Machine-learning estimates, not calculations

1. monoclinic HfO2 (space group P21/c), complex of a Sn_Hf substitution and a Na_i interstitial: ML-estimated HSE06 binding energy of the complex formed via Sn_Hf(-2) + Na_i(+1) → Sn_Hf–Na_i(-1) 0.75 eV